compound, functional, remark, result
tetragonal PbTiO3(210)/tetragonal AlGaAs2(100) [zincblende (110)] heterostructure, ML-r²SCAN+rVV10 with HSE06 band edges, -, valence-band edge of PbTiO3 above that of AlGaAs2 -1.9 eV
"cubic Li2O(111)/cubic LiBr(100) heterostructure, lattice match 2", ML-r²SCAN+rVV10 with HSE06 band edges, -, valence-band edge of Li2O above that of LiBr 1.4 eV
monoclinic V2O5(001)/orthorhombic ZnGeN2(100) heterostructure, ML-r²SCAN+rVV10 with HSE06 band edges, -, valence-band edge of V2O5 above that of ZnGeN2 -1.6 eV
P-3m1 MgBr2(0001) on Fd-3m Ge(100), ML-r²SCAN+rVV10 with HSE06 band edges, -, valence-band edge of MgBr2 above that of Ge -3.6 eV
tetragonal Cu2HgSiTe4(110)/cubic PbS(111) heterostructure, ML-r²SCAN+rVV10 with HSE06 band edges, -, valence-band edge of Cu2HgSiTe4 above that of PbS -0.3 eV
P213 RuSi(100) on Fm-3m TmN(100), ML-r²SCAN+rVV10 with HSE06 band edges, 4f levels left out, valence-band edge of RuSi above that of TmN 0.5 eV
hexagonal InGaO3(0001)/tetragonal SrHBr(001) heterostructure, ML-r²SCAN+rVV10 with HSE06 band edges, -, valence-band edge of InGaO3 above that of SrHBr -1.6 eV
F-43m ZnSe(110) on I41/amd HfSiO4(110), ML-r²SCAN+rVV10 with HSE06 band edges, -, valence-band edge of ZnSe above that of HfSiO4 3.6 eV
Pnma YF3(010) on Pm-3m Ca3PN(100), ML-r²SCAN+rVV10 with HSE06 band edges, -, valence-band edge of YF3 above that of Ca3PN -7.1 eV
tetragonal ZrSiO4(110)/tetragonal NdOBr(001) heterostructure, ML-r²SCAN+rVV10 with HSE06 band edges, 4f levels left out, valence-band edge of ZrSiO4 above that of NdOBr -1.6 eV
cubic SrZrO3(100)/cubic InP(110) heterostructure, ML-r²SCAN+rVV10 with HSE06 band edges, -, valence-band edge of SrZrO3 above that of InP -1.8 eV
orthorhombic Cs2Se3(010)/hexagonal MoTe2(0001) heterostructure, ML-r²SCAN+rVV10 with HSE06 band edges, -, valence-band edge of Cs2Se3 above that of MoTe2 0.4 eV
cubic ScNiSb(110)/InSe(0001) (P6_3/mmc) heterostructure, ML-r²SCAN+rVV10 with HSE06 band edges, -, valence-band edge of ScNiSb above that of InSe 1.0 eV
Pnnm RuSb2(101) on F-43m GaAs(100), ML-r²SCAN+rVV10 with HSE06 band edges, -, valence-band edge of RuSb2 above that of GaAs 0.2 eV
cubic SrO(100)/monoclinic VS4(010) heterostructure, ML-r²SCAN+rVV10 with HSE06 band edges, -, valence-band edge of SrO above that of VS4 0.1 eV
trigonal MgI2(0001)/tetragonal CuInTe2(001) heterostructure, ML-r²SCAN+rVV10 with HSE06 band edges, -, valence-band edge of MgI2 above that of CuInTe2 -1.1 eV